Properties predicted by machine learning:

1. Sc₂Zn₂Zr₃ (R3m): ML-r2SCAN meta-GGA Debye temperature 338 K